Output of a DFT surrogate for known or invented materials (not calculations).

ML-HSE06 predicts that a (1 0 0)-oriented surface of orthorhombic RaB4O7 (Pnma) (from the bulk band edges) has an ionisation energy of 6.68 eV.
ML-HSE06 gives the (01-15) surface of AlF3 (R-3c) (from the bulk band edges) an ionisation energy of 12.06 eV.
ML-HSE06 gives a (1 0 1)-oriented surface of monoclinic In2AgSbTe2 (Cm) (from the bulk band edges) an ionisation energy of 5.14 eV.
ML-r2SCAN gives a (1 0 0)-oriented surface of triclinic Sc2CuS4O16 (P-1) (from the bulk band edges) an ionisation energy of 8.15 eV.
ML-HSE06 predicts that a (1 1 0)-oriented surface of monoclinic Ba2CaAc2O6 (C2/m) (from the bulk band edges) has an ionisation energy of 4.27 eV.
ML-HSE06 predicts that the (001) surface of Li3LaY2Se6 (C2/m) (from the bulk band edges) has an ionisation energy of 5.10 eV.
ML-r2SCAN predicts that a (-1 1 1)-oriented surface of triclinic CsHS2O7 (P-1) (from the bulk band edges) has an ionisation energy of 8.10 eV.
ML-HSE06 gives a (3 3 1)-oriented surface of cubic CrScF6 (Fm-3m) (from the bulk band edges) an ionisation energy of 10.34 eV.